Estimates for ideal, clean interfaces

ML-r2SCAN+rVV10 run on Fm-3m Ag(100) on R-3m MgCN2(11-20) (remark: this method failed a lab check: work of separation) finished: ideal work of separation = 0.63 J/m^2
ML-r2SCAN+rVV10 run on cubic CuI(110)/orthorhombic YCuS2(100) interface finished: ideal work of separation = 0.31 J/m^2
ML-r2SCAN+rVV10 run on tetragonal SrHBr(001)/cubic GaSb(100) interface finished: ideal work of separation = 0.44 J/m^2
ML-r2SCAN+rVV10 run on marcasite-type NiSb2(010)/cubic ZnTe(110) interface (remark: this method failed a lab check: work of separation) finished: ideal work of separation = 0.44 J/m^2
ML-r2SCAN+rVV10 run on Ir(111)/LiYF4(101) (remark: this method failed a lab check: a work of adhesion's change between two substrates) finished: ideal work of separation = 0.56 J/m^2
ML-r2SCAN+rVV10 run on body-centered cubic Ag3PO4(100)/orthorhombic Ag2SO4(011) interface finished: ideal work of separation = 0.85 J/m^2
ML-r2SCAN+rVV10 run on R-3m Sb(0001) on Pm-3m HoRh(111) finished: ideal work of separation = 2.17 J/m^2
ML-r2SCAN+rVV10 run on Fm-3m ScSe(100) on P63/mmc Sr(0001) finished: ideal work of separation = 0.98 J/m^2
ML-r2SCAN+rVV10 run on orthorhombic KO(111)/hexagonal BaAgSb(0001) interface finished: ideal work of separation = 0.93 J/m^2
ML-r2SCAN+rVV10 run on hexagonal YSi2(11-20)/hexagonal Tc(10-10) interface finished: ideal work of separation = 3.53 J/m^2
ML-r2SCAN+rVV10 run on trigonal TiSe2(0001)/cubic AlSb(110) interface (remark: this method failed a lab check: work of separation) finished: ideal work of separation = 0.31 J/m^2
ML-r2SCAN+rVV10 run on tetragonal Hf2Si(101)/face-centered cubic Rh(110) interface finished: ideal work of separation = 5.33 J/m^2
ML-r2SCAN+rVV10 run on I41/amd WB(001) on Fm-3m PbS(110) (remark: this method failed a lab check: work of separation) finished: ideal work of separation = 1.22 J/m^2
ML-r2SCAN+rVV10 run on I41md NbAs(103) on Fm-3m VN(100) finished: ideal work of separation = 1.41 J/m^2
ML-r2SCAN+rVV10 run on Pt(111)/LiTaO3(10−10) (remark: this method failed a lab check: a work of adhesion's change between two substrates) finished: ideal work of separation = 1.17 J/m^2
ML-r2SCAN+rVV10 run on CrSi2-type NbGe2(10-10)/body-centered cubic Li(100) interface finished: ideal work of separation = 2.21 J/m^2
ML-r2SCAN+rVV10 run on rhombohedral Pd20Te7(11-20)/tetragonal NbAs(103) interface finished: ideal work of separation = 2.03 J/m^2
ML-r2SCAN+rVV10 run on Cu(001) on B-ended AlB2(0001) (aluminium diboride structure) (remark: this method has passed no lab check, and failed one on pairs that react) finished: ideal work of separation = 3.28 J/m^2
ML-r2SCAN+rVV10 run on cubic VH2(110)/monoclinic InTaO4(110) interface (remark: this method failed a lab check: work of separation) finished: ideal work of separation = 1.96 J/m^2
ML-r2SCAN+rVV10 run on CsCl-type HoRh(110)/rhombohedral Sb(0001) interface finished: ideal work of separation = 1.71 J/m^2
ML-r2SCAN+rVV10 run on cubic Yb(100)/cubic SrTiO3(100) interface (remark: this method failed a lab check: work of separation) finished: ideal work of separation = 2.69 J/m^2
ML-r2SCAN+rVV10 run on tetragonal YB4(110)/cubic NbO(100) interface finished: ideal work of separation = 3.73 J/m^2
ML-r2SCAN+rVV10 run on R32 Ni3Se2(10-11) on Pnma BiF3(010) (remark: this method failed a lab check: work of separation) finished: ideal work of separation = 0.45 J/m^2
ML-r2SCAN+rVV10 run on F-43m VFeSb(110) on Pnma Sr3GeO(001) finished: ideal work of separation = 1.26 J/m^2